| compound | space group | case | functional | remark | E_vac − E_VBM [eV] |
|---|---|---|---|---|---|
| KHgAsO4 | I-4 | (100) surface, from the bulk band edges | ML-DFT (r2SCAN) | - | 7.51 |
| CaCuP2O7 | #2 | (100) face, from the bulk band edges | ML-hybrid DFT (HSE06) | - | 8.35 |
| Ta2As4O11 | #2 | (103) face, from the bulk band edges | ML-DFT (r2SCAN) | - | 6.97 |
| KMnHP3O10 | #161 | (11-20) face, from the bulk band edges | ML-hybrid DFT (HSE06) | - | 9.15 |
| Sr3Si4P6 | P21/m | (10-2) surface, from the bulk band edges | ML-DFT (r2SCAN) | - | 3.75 |
| ScWN3 | #11 | (10-1) face, from the bulk band edges | ML-hybrid DFT (HSE06) | - | 6.01 |
| AlTa3N6 | #62 | (001) face, from the bulk band edges | ML-r²SCAN+rVV10 | - | 5.91 |
| Ba2MgMoO6 | Fm-3m | (311) surface, from the bulk band edges | ML-DFT (r2SCAN) | - | 5.09 |
| CaBe2P2 | #139 | (103) face, from the bulk band edges | ML-hybrid DFT (HSE06) | - | 4.44 |
| Be4As2Te | I-4m2 | (116) surface, from the bulk band edges | ML-hybrid DFT (HSE06) | - | 5.09 |
| Sr2Pd(AsO4)2 | #14 | (101) face, from the bulk band edges | ML-hybrid DFT (HSE06) | - | 6.54 |
| PbHfCl6 | C2 | (110) surface, from the bulk band edges | ML-r²SCAN+rVV10 | - | 7.91 |
| HfO2 | #8 | (100) face, from the bulk band edges | ML-hybrid DFT (HSE06) | - | 8.77 |
| HoTaO4 | #15 | (110) face, from the bulk band edges | ML-hybrid DFT (HSE06) | 4f levels left out | 6.44 |
| Ca5CdO6 | C2/m | (131) surface, from the bulk band edges | ML-DFT (r2SCAN) | - | 4.50 |
| Mg3Cu2Br2Cl3F5 | P4/nmm | (001) surface, from the bulk band edges | ML-hybrid DFT (HSE06) | - | 7.96 |